Machine-learning estimates, not calculations

Q: What does ML-estimated r²SCAN+rVV10 give for monoclinic SrGa4O7(001) on cubic Ag2O(110)?
A: The work per unit area to separate the interface into two free surfaces is 1.04 J/m².

Q: What does ML-estimated r²SCAN+rVV10 give for tetragonal Mo2N(001) on face-centered cubic Pt(100)?
A: The work per unit area to separate the interface into two free surfaces is 4.34 J/m².

Task: estimate the ML-estimated r²SCAN+rVV10 result for cubic VH2(110) on tetragonal Sn(100).
Answer: work per unit area to separate the interface into two free surfaces 1.5 J/m²

Q: What does ML-estimated r²SCAN+rVV10 give for orthorhombic Ag5SbS4(010) on tetragonal PbTiO3(100)?
A: The work per unit area to separate the interface into two free surfaces is 0.58 J/m².

Q: What does ML-estimated r²SCAN+rVV10 give for body-centered cubic Li(111) on palmierite-type Ba3P2O8(0001) (remark: this method failed a lab check: work of separation)?
A: The work per unit area to separate the interface into two free surfaces is 0.69 J/m².

Q: What does ML-estimated r²SCAN+rVV10 give for NaCl-type InTe(110) on rhombohedral perovskite CsGeI3(11-20) (remark: this method failed a lab check: work of separation)?
A: The work per unit area to separate the interface into two free surfaces is 0.3 J/m².

Q: What does ML-estimated r²SCAN+rVV10 give for hexagonal MoC(10-10) on monoclinic CuAl(001)?
A: The work per unit area to separate the interface into two free surfaces is 3.71 J/m².

Q: What does ML-estimated r²SCAN+rVV10 give for hexagonal Re(10-11) on rhombohedral BaGeF6(10-10) (remark: this method failed a lab check: work of separation)?
A: The work per unit area to separate the interface into two free surfaces is 0.58 J/m².

Task: estimate the ML-estimated r²SCAN+rVV10 result for α-Th(111) on orthorhombic V2B3(010).
Answer: work per unit area to separate the interface into two free surfaces 3.66 J/m²

Task: estimate the ML-estimated r²SCAN+rVV10 result for monoclinic ZrTe3(10-1) on orthorhombic Pd3B(001).
Answer: work per unit area to separate the interface into two free surfaces 1.57 J/m²

Q: What does ML-estimated r²SCAN+rVV10 give for cubic TiW(111) [bcc (111)] on cubic CaF2(111) (remark: this method failed a lab check: work of separation)?
A: The work per unit area to separate the interface into two free surfaces is 1.16 J/m².

Q: What does ML-estimated r²SCAN+rVV10 give for hexagonal Cr2AlC(0001) on SiO2(001) [I-42d] (remark: this method failed a lab check: work of separation)?
A: The work per unit area to separate the interface into two free surfaces is 2.58 J/m².

Task: estimate the ML-estimated r²SCAN+rVV10 result for the interface between Ca(001) and SnO2(110) (rutile structure) (remark: this method failed a lab check: a work of adhesion's change between two substrates).
Answer: reversible work per unit area to separate the interface into two free surfaces 3.08 J/m²

Q: What does ML-estimated r²SCAN+rVV10 give for orthorhombic Pd7Se4(010) on trigonal Mg3Sb2(10-11) (remark: this method failed a lab check: work of separation)?
A: The work per unit area to separate the interface into two free surfaces is 1.72 J/m².

Task: estimate the ML-estimated r²SCAN+rVV10 result for tetragonal CoPt(101) on FeB-type TiB(101).
Answer: work per unit area to separate the interface into two free surfaces 4.62 J/m²

Task: estimate the ML-estimated r²SCAN+rVV10 result for Fm-3m Pt(111) on Cmcm ZrGe2(001).
Answer: work per unit area to separate the interface into two free surfaces 3.83 J/m²